Mo6ZnB in P4/nmm, No. 129 was studied in ML-r2SCAN, where its cell volume per atom equals 14.2 Å³/atom.
Nb4SiTe4 in Pbam, No. 55 was studied in ML-r2SCAN, where its interband contribution to ε2 at 1 eV equals 6.4.